Estimates for ideal, clean interfaces

| Formula | Functional | Work of separation [J/m²] |
|---|---|---|
| cubic ScPt(110) covered by cubic Mo3Ga(110) | ML-r2SCAN+rVV10 | 3.35 |